Predictions of a model fitted to DFT for real and hypothetical materials:

Calculations on Bi2AgCr2O8·2H2O (space group P-1, #2) with ML-r2SCAN yield an estimated VBM–CBM gap of 1.33 eV.